Machine-learning estimates, not calculations

ML-predicted HSE06 hybrid DFT predicts that the F_O–Nb_Hf center in HfO2 in #29 (remark: shallow levels aren't counted) has a transition level ε(+/2+) measured from the VBM of 3.58 eV. ML-estimated HSE06 hybrid DFT gives F on C's site next to interstitial Ni in 4H-SiC in P63mc an Eb (positive = bound) for Fermi level in the middle of the gap of 1.21 eV.